These calculated values have been blurred a little, so none is exact.

For C on Si's site next to Sn on Si's site in alpha-quartz SiO2 (P3221) (remark: the host may rearrange around C_Si–Sn_Si(-1); the host may rearrange around C_Si–Sn_Si(-2)), approximate PBE0 gives the trap level Et − Ev (-/2-) as 6.54 eV.
This section concerns C on O's site next to Lu on Hf's site in monoclinic HfO2 (P21/c), whose metastable trap depth Ec − Et (-/2-) in approximate HSE06 is about 1.9 eV.
The approximate r2SCAN number for the trap level Et − Ev (0/-) of the Ga-Be pair (Ga_Si–Be_Si) in 4H-carborundum (P63mc) is 0.64 eV.
The approximate PBE0 functional places the trap level Et − Ev (2+/+) for the Zr-Zn pair (Zr_Al–Zn_Al) in corundum (aluminum(III) oxide) at 0.52 eV.
For an interstitial chlorine atom at the interface of AlN grown on (0001)-oriented GaN (2.85×10¹⁴ per cm²), approximate HSE06 gives the energy to transfer the dopant from the AlN interior to the interface as about -0.4 eV.
With the approximate r2SCAN functional, the migration barrier at least along [1 0 0] for diffusion of S-site Cl via S vacancies in bulk 2H-tungsten(IV) sulfide (q = +1) (remark: At the highest saddle the closed shell isn't the lowest electronic state) works out to about 2.91 eV.
Q: What is the approximate r2SCAN+rVV10 with HSE06 band edges electron barrier from SrMoO4 into Y2MoO6 for the Y2MoO6 (100) (C2/c)/SrMoO4 (001) (I41/a) interface? A: about -0.12 eV.
The value we adopt for the approximate r2SCAN dopant segregation energy (interface minus Si bulk) of substitutional In on Ge or Si sites at the Si0.75Ge0.25/Si(110) interface (1.19×10¹⁴ per cm²) (remark: the alloy is an ordered stand-in) is 0.0 eV.
For the Si-C pair (Si_As–C_As) in zinc-blende boron monoarsenide, the pairing energy (isolated defects minus complex) for EF at the VBM at the approximate HSE06 level of theory is -0.40 eV.
Approximate HSE06 predicts the pairing energy (isolated defects minus complex) for neutral pair from neutral constituents for the Y-Al pair (Y_Zr–Al_Zr) in hafnium zirconate (Pc, an ordered alloy) to be about 1.39 eV.
For the Se-Bi pair (Se_Si–Bi_Si) in elemental silicon-I, the trap level Et − Ev (+/0) at the approximate r2SCAN level of theory is about 0.92 eV.
Next is the O-Ga pair (O_i–Ga_Al) in sapphire (aluminum(III) oxide), where approximate r2SCAN puts the metastable trap level Et − Ev (-/2-) at about 2.95 eV.
The entry for F as an interstitial at the interface of GaP on Si(001) (1.69×10¹⁴ per cm²) records the approximate r2SCAN dopant segregation energy (interface minus Si bulk) as about -0.39 eV.
At the approximate r2SCAN+rVV10 with HSE06 band edges level, the hole barrier from Mo0.5W0.5S2 into InOBr for InOBr/Mo0.5W0.5S2 bilayer (remark: this method failed a lab check: barrier for holes) is about 1.36 eV.
The approximate HSE06 functional places the trap depth Ec − Et (+/0) for the W-Li pair (W_In–Li_Zn) in indium gallium zinc oxide (P2/m, an ordered alloy) at 0.34 eV.
For the PrNbO4 (110) (C2/c)/Ag2O (100) (Pn-3m) interface (remark: 4f levels left out), the electron barrier from Ag2O into PrNbO4 at the approximate r2SCAN+rVV10 with HSE06 band edges level of theory is 2.8 eV.
Note that the approximate r2SCAN+rVV10 with HSE06 band edges Schottky barrier height for electrons for TiC (100) (Fm-3m)/Te (10-10) (P3121) (remark: this method failed a lab check: a barrier's change between two metals on one substrate) is about 0.5 eV.
The approximate r2SCAN+rVV10 with HSE06 band edges value of the electron barrier from PtSTe into WSeS for WSeS/PtSTe bilayer is about -0.5 eV.
